1. β-Ga<sub>2</sub>O<sub>3</sub>/β-Al<sub>0.25</sub>In<sub>0.5</sub>Ga<sub>1.25</sub>O<sub>3</sub> on β-Al<sub>0.25</sub>Ga<sub>1.75</sub>O<sub>3</sub>(010): an ML model of a dielectric-dependent hybrid + SOC (remark: this method failed a lab check) ΔE<sub>c</sub> (β-Al<sub>0.25</sub>In<sub>0.5</sub>Ga<sub>1.25</sub>O<sub>3</sub> relative to β-Ga<sub>2</sub>O<sub>3</sub>) -0.34 eV
2. K<sub>4</sub>Pd(PO<sub>4</sub>)<sub>2</sub> [C2/m]: ML-DFT-HSE06 high-frequency relative permittivity 2.51
3. barium magnesium tantalate (Ba<sub>3</sub>MgTa<sub>2</sub>O<sub>9</sub>) [P-3m1], tungsten incorporated on the tantalum sublattice (W<sub>Ta</sub>): ML-DFT-HSE06 (remark: further charges may be stable) transition level ε(-1/0) measured from the VBM 4.18 eV
4. LiMg<sub>2</sub>AsH<sub>2</sub> [P2<sub>1</sub>/m]: ML-DFT-r2SCAN hole mass 0.87 m0
5. Ti<sub>3</sub>Ni<sub>6</sub>Pt<sub>4</sub>W [P4/n]: ML-DFT-r2SCAN bulk resistivity at room temperature 33.6 uOhm cm
6. Ba<sub>2</sub>YO<sub>3</sub>Br [P4/nmm]: ML-DFT-HSE06 estimated bandgap energy 4.89 eV
7. Hf<sub>3</sub>NiPt<sub>2</sub>Zn<sub>2</sub>Al [Amm2]: ML-DFT-r2SCAN formation energy per atom -0.82 eV/atom
8. non-crystalline tellurium lanthanum tantalum oxide (Te<sub>0.5</sub>La<sub>0.41</sub>Ta<sub>0.09</sub>O<sub>1.84</sub>): ML-r²SCAN+rVV10 (remark: a learned potential made the glass) Young modulus 51.7 GPa